Q: What does ML-r2SCAN+U give for Ni6SnO8 (Fm-3m)?
A: The modulus of rigidity (G) is 89 GPa.

Q: What does ML-r²SCAN give for Na2HfGeSe4 (P2/m)?
A: The modulus of rigidity (G) is 28.4 GPa.

Q: What does ML-r²SCAN give for BaPdInGa (R3m)?
A: The modulus of rigidity (G) is 19.9 GPa.

Q: What does ML-r2SCAN+rVV10 give for Hf5ZnSb2 (P-31m)?
A: The modulus of rigidity (G) is 70 GPa.